All results below come from a machine-learned surrogate that estimates what the named method would give; none is a calculation or measurement. Some random noise has been added.

The ML-predicted HSE06 binding energy (separated minus paired, all defects neutral) for SiGe containing the Ga-on-Ge substitution and substitutional W on the Si site as nearest neighbours is 0.21 eV.
For the defect-pair binding energy (all species neutral, positive for attraction) for substitutional Co on the Si site paired with Pd at a site normally held by Ge at nearest-neighbour distance in SiGe (F-43m), the ML-predicted HSE06 value is 0.3 eV.
ML-predicted r2SCAN+rVV10 predicts the relaxed film-substrate work of separation for B-ended ReB2(0001) (rhenium diboride structure) covered first with 0.71 ML of C and then with Pt(111) (remark: this method has passed no lab check, and failed one on pairs that react) to be about 2.2 J/m2.
Going by ML-predicted HSE06, the pair stabilization energy (energy saved by combining two neutral defects into a neutral complex) for Bi on the S sublattice as a nearest neighbour of a single Se atom replacing S in bulk 2H-MoS2 should be 0.1 eV.
The predicted neutral-interstitial binding energy for Si (Fd-3m) containing the Cu interstitial attached to a vacancy with two Al on neighbouring lattice sites, using ML-predicted HSE06, is 2.8 eV.
For the total binding energy (energy released on assembling the neutral cluster from isolated neutral defects) of a monovacancy with two C and two In substituted in its first shell in silicon, ML-predicted HSE06 yields 3.9 eV.
Applied to a film of In(101) on C49-type ZrSi2(001) with 6.4 F atoms per square nanometre at the interface (remark: not checked against measurements), ML-predicted r2SCAN gives the film-substrate work of separation (including relaxation, with the impurity remaining on the surface where it is more stable) as about 0.7 J/m².
The binding energy (drop in energy from two distant neutral defects to one neutral pair) obtained with ML-predicted HSE06 for Zr occupying one In site and C substituting for O side by side in bixbyite In2O3 is 0.43 eV.
